# Values estimated by a neural network for materials that may not exist (not first-principles results)

single-layer WS2 supported on Ti3C2Cl2 by ML-r2SCAN+rVV10 => work of separation without relaxation 0.29 J/m2
single-layer Sb2Te3 supported on Pb(110) by ML-r2SCAN+rVV10 => work of separation without relaxation 0.47 J/m2
monolayer phosphorene on Al(110) by ML-r2SCAN+rVV10 => work of separation without relaxation 0.93 J/m2
monolayer SnS on Cd(10-10) by ML-r2SCAN+rVV10 => work of separation without relaxation 0.52 J/m2